Output of a DFT surrogate for known or invented materials (not calculations)

Calculations on Cu3Au(111) on PbWO4(101) (scheelite structure) with ML-r2SCAN+rVV10 (remark: this method failed a lab check) yield a work of separation of 0.6 J/m².

With ML-r2SCAN meta-GGA, we obtain for the (100) facet of BaZnSiO4 (barium zinc orthosilicate) (No. 62) an ionization potential of 4.8 eV.

With ML-HSE06 hybrid DFT, we obtain for interstitial Al (Al_i) in AlInO3 (No. 194) (remark: further charges may be stable) a transition level above valence band (+1/0) of 4.1 eV.

With ML-r2SCAN meta-GGA, we obtain for I in Ag at 650 K a free energy of segregation to grain boundaries of -0.6 eV.

With ML-r2SCAN meta-GGA, we obtain for Ba2SiO2S2 (P21/m) (remark: without LO-TO splitting) a highest zone-center phonon frequency of 878 cm⁻¹.

Calculations on Ge7ThO16 (No. 71) (temperature: 300) with ML-r2SCAN meta-GGA yield a mean lattice thermal conductivity with one isotope of each element at 300 K by the Boltzmann equation in r2SCAN of 15 W/(m K).

Calculations on Al2CoIn5 (No. 55) with ML-r2SCAN meta-GGA yield a plasma frequency of 4.4 eV.

With ML-r2SCAN+rVV10, we obtain for fcc Au(111) on cubic InP(110) (remark: this method failed a lab check) a work of separation of 1.4 J/m².

With ML-r2SCAN+D3, we obtain for amorphous Si0.11As0.08S0.81 (remark: a learned potential made the glass) a formation energy of -0.2 eV/atom.

With ML-HSE06 hybrid DFT, we obtain for Pd4IrFe (No. 12) a predicted band gap of 0.0 eV.

With ML-r2SCAN meta-GGA, we obtain for AlIn2P3(116) (No. 119) an ionization potential of 5.6 eV.

Calculations on MgGe2O5(101) (No. 62) (from the bulk band edges) with ML-HSE06 hybrid DFT yield an ionization potential of 8.7 eV.

With ML-HSE06 hybrid DFT, we obtain for Re2Tm3O9 (No. 2) (remark: without LO-TO splitting) a highest zone-center phonon frequency of 838 cm⁻¹.

Calculations on amorphous In0.17As0.41Se0.42 with ML-r2SCAN with HSE06's shift (remark: a learned potential made the glass; this method failed a lab check) yield a predicted Tauc gap of 1.2 eV.

Calculations on Ag11Sb3 (No. 38) with ML-r2SCAN meta-GGA yield a predicted band gap of 0.0 eV.

Calculations on a-Mg0.6Zr0.4S1.4 deposited on GaN with ML-r2SCAN with hybrid band edges (remark: a learned potential made the glass; this method failed a lab check) yield an electron barrier of 0.9 eV.